Estimates, from a fitted model

# ML-estimated band gap [eV]; ML-estimated formation enthalpy [eV per atom]
Cu2CoSn0.97Hf0.03O4 is 2.02, -1.26
K2SrGeS4 is 3.76, -1.46
Al2Zn3Si6O18 is 7.42, -2.95
Ca0.9Cd0.1TiF5 is 3.56, -3.79
Sr0.5Ba0.5YAgTe3 is 1.43, -1.39
Cu0.084Ag0.336Sb2Se3 is 0.88, -0.23
KCd0.06Mg0.94P is 1.84, -0.79
BeNb2O6 is 3.65, -2.90
Cs2InRb0.98K0.02Br6 is 3.55, -1.72
KZrAgS3 is 1.88, -1.37
Cs2AgPS4 is 2.77, -0.93
Ba9CrAs7 is 0.53, -1.17
BGaIn2As4 is 0.88, -0.17
GaAs0.96N0.04 is 1.23, -0.39
Ca3S3ClO8 is 5.72, -2.34
La0.5Pr0.5CuSO is 2.89, -2.24
Sb0.7Gd0.3VO4 is 2.21, -2.40
RbPbCO3F is 4.30, -1.88
K3RbSn3Se8 (space group No. 125) is 2.11, -0.90
BaGa0.12V0.88O2 is 1.12, -2.66
CsCdC3O3N3 is 4.84, -0.77
Cs3Sb1.9B0.1Cl9 is 2.90, -1.58
GaN0.82As0.18 is 2.07, -0.56
CsEuSe0.16S1.84 is 1.80, -1.90